Machine-learning estimates, not calculations

estimated DFT-HSE06 gives a Sr-for-Ga substitution next to a C-for-N substitution in alpha-GaN a binding energy (positive means attraction) for neutral pair from neutral constituents of 0.84 eV.

estimated DFT-HSE06 gives a Ti-for-Ga substitution next to a Cu-for-Ga substitution in zinc-blende GaAs (remark: shallow levels aren't counted) a charge-state transition level (-/2-) referenced to the VBM of 1.24 eV.

ML-predicted DFT-HSE06 predicts that H at an interstitial site next to Be at an interstitial site in zinc-blende ZnS in F-43m, cubic has a binding energy (positive means attraction) for (Be_i-H_i) (q = +1) from Be_i (q = +2) + H_i (q = -1) of 2.11 eV.

ML-predicted DFT-r2SCAN gives P migration by the interstitial mechanism in SiC in P63mc (4H, charge 0) a migration barrier of 1.44 eV.

ML-predicted DFT-HSE06 gives Cu at an interstitial site next to a Te-for-O substitution in baddeleyite-type HfO2 a binding energy (positive means attraction) for (Te_O-Cu_i) (q = +2) from Te_O (q = 0) + Cu_i (q = +2) of 0.6 eV.

estimated DFT-HSE06 gives Cu at an interstitial site next to an In-for-Zr substitution in baddeleyite (ZrO2) a binding energy (positive means attraction) for (In_Zr-Cu_i) (q = +1) from In_Zr (q = -1) + Cu_i (q = +2) of 0.72 eV.

ML-estimated DFT-HSE06 predicts that Ni at an interstitial site next to a Mo-for-In substitution in bixbyite In2O3 in Ia-3, cubic has a binding energy (positive means attraction) for (Mo_In-Ni_i) (q = 0) from Mo_In (q = +1) + Ni_i (q = 0) + e⁻ of 0.28 eV.

ML-predicted DFT-r2SCAN gives Sb migration by the interstitial mechanism in Si3N4 in P63/m (β-phase, charge +3) a migration barrier of 0.33 eV.

ML-estimated DFT-HSE06 predicts that a Sn-for-Si substitution next to a Nb-for-Si substitution in α-quartz SiO2 has a binding energy (positive means attraction) for (Nb_Si-Sn_Si) (q = +1) from Nb_Si (q = +1) + Sn_Si (q = 0) of 0.05 eV.

ML-predicted DFT-HSE06 gives Ta migration by the vacancy mechanism in Al2O3 in C2/m (θ-phase, on Al's site, paired with a vacancy of Al, charge -1) a migration barrier of 2.84 eV.

ML-DFT-HSE06 predicts that Mo on Si's site next to a vacancy of Zr in ZrSiO4 in I41/amd (remark: shallow levels aren't counted) has a charge-state transition level (0/2-) referenced to the VBM of 1.49 eV.

ML-DFT-HSE06 gives vacancy-assisted diffusion of substitutional Ni on Ga sites in gallium oxide (Ga2O3) in C2/m, monoclinic (β-phase, net charge -4) a migration barrier of 1.96 eV.

ML-estimated DFT-HSE06 gives Co at an interstitial site next to a substitutional Pd atom in diamond cubic Si in Fd-3m, cubic (remark: shallow levels aren't counted) a charge-state transition level (0/-) referenced to the VBM of 0.89 eV.

ML-predicted DFT-HSE06 predicts that a substitutional Cr atom next to a substitutional Cd atom in C in Fd-3m, cubic has a binding energy (positive means attraction) for (Cd_C-Cr_C) (q = +1) from Cd_C (q = 0) + Cr_C (q = +1) of 5.02 eV.

ML-DFT-HSE06 predicts that Cd on Zn's site next to Ga on Zn's site in wurtzite ZnO in P63mc has a binding energy (positive means attraction) for neutral pair from neutral constituents of 0.07 eV.

ML-estimated DFT-HSE06 gives a Zr-for-Sc substitution next to an Y-for-Sc substitution in bixbyite Sc2O3 (remark: shallow levels aren't counted) a charge-state transition level (+/-) referenced to the VBM of 5.14 eV.

ML-estimated DFT-HSE06 gives Be on Al's site next to Sn on Al's site in wurtzite AlN in P63mc (remark: shallow levels aren't counted) a charge-state transition level (+/0) referenced to the VBM of 0.46 eV.

ML-DFT-r2SCAN predicts that interstitial Mo diffusion in GeO2 in P3121, trigonal (α-quartz, doubly positive) has a migration barrier of 1.34 eV.

ML-predicted DFT-HSE06 gives P migration by the interstitial mechanism in MoS2 in P63/mmc (bulk 2H, charge +3) a migration barrier of 1.15 eV.

ML-predicted DFT-HSE06 gives interstitial Cr diffusion in magnesium oxide (MgO) in Fm-3m, cubic (rock-salt, doubly positive) a migration barrier of 0.71 eV.

ML-DFT-HSE06 predicts that Cl on P's site next to Zr on In's site in zinc-blende InP in F-43m has a binding energy (positive means attraction) for neutral pair from neutral constituents of 0.31 eV.

ML-DFT-HSE06 gives Ag on Y's site next to Cl on O's site in cubic Y2O3 in Ia-3 a binding energy (positive means attraction) for (Ag_Y-Cl_O) (q = -3) from Ag_Y (q = -2) + Cl_O (q = -1) of 1.03 eV.

ML-estimated DFT-HSE06 predicts that Be on Al's site next to C on O's site in rhombohedral LaAlO3 in R-3c has a binding energy (positive means attraction) for (Be_Al-C_O) (q = -3) from Be_Al (q = -1) + C_O (q = -2) of -0.46 eV.

ML-estimated DFT-HSE06 predicts that As on O's site next to La on Hf's site in HfZrO4 in Pc (an ordered alloy) (remark: shallow levels aren't counted) has a charge-state transition level (4+/2+) referenced to the VBM of 1.92 eV.